Surrogate-model predictions

| formula | space group | case | theory | result |
|---|---|---|---|---|
| silicon | - | Pd_Si-Li_i pair | ML-HSE06 | equilibrium binding energy at mid-gap 0.4 eV |
| monoclinic HfO2 | P21/c | one Mn atom in an interstitial position paired with one Y atom in place of a host Hf atom at nearest-neighbour distance | ML-estimated HSE06 | pair binding energy at total charge 0 0.45 eV |
| 4H-SiC | - | F replacing a C atom next to substitutional O on the Si sublattice | ML-estimated HSE06 | binding energy (positive if they attract) (F_C(+2) + O_Si(+1) → F_C–O_Si(+3)) 3.23 eV |
| HfZrO4 | Pc | Ga on Zr's site next to interstitial H, an ordered alloy | ML-predicted HSE06 | neutral complex dissociation energy 4.98 eV |
| bixbyite In2O3 | Ia-3 | complex of F in place of one O atom and Sr at an In site | surrogate HSE06 | binding energy of the 0 complex 0.76 eV |
| β-Ga2O3 | - | K atom occupying a Ga site paired with W in place of one Ga atom | surrogate HSE06 | binding energy of the pair in charge state 0 1.65 eV |
| zinc-blende AlAs | - | chlorine interstitial next to interstitial chlorine | ML-HSE06 | reaction energy gain for Cl_i(-1) + Cl_i(+1) → Cl_i–Cl_i(0) 1.24 eV |
| zinc-blende InP | F-43m | As_In substitutional defect with one F atom in an interstitial position as its nearest neighbour | ML-predicted HSE06 | binding energy of the pair in charge state +1 0.92 eV |